Estimates, from a fitted model

# ML-estimated heat of formation [eV atom⁻¹]; ML-estimated Debye temperature [kelvin]
CuHf: -0.19 250
Co2Te3O9: -1.20 290
Ba3Li2: -0.05 120
Co4CdTm: -0.18 300
Cu2Ti: -0.11 370
RbBa2Br5: -2.46 160
Ca0.97Fe0.03O: -3.23 640
Y3Sm2Li3F18: -4.15 390
LaSrH5: -0.62 370
FeCs3F6: -2.89 210
CoGePd: -0.34 310
Ca3Br2Se2: -2.29 250
Mg24Ru5: -0.07 360
Al2Li2Se5: -1.15 230
NaH2IO: -1.20 190
LiP3S8: -0.45 220
CrAs2: -0.22 430
Dy4Sb3: -1.17 220
Zr0.92Co0.08Br2.87: -1.59 150
GdP3 (No. 139): -0.88 320
Lu2Mg3Ni3Pt2O13: -2.17 430
NdPCl4O2: -2.35 220
ScLiSi: -0.68 560
C2O3: -0.96 280
Al4BaO7: -3.47 520
SnMn: -0.09 300
Mo2Se3: -0.63 240
Tb2STe2: -1.86 210
B6Ca3CdH27Rb: -0.29 350
Hf0.8Tb0.2B0.967: -0.79 470
KBCl4: -1.58 180
IrSe: -0.17 230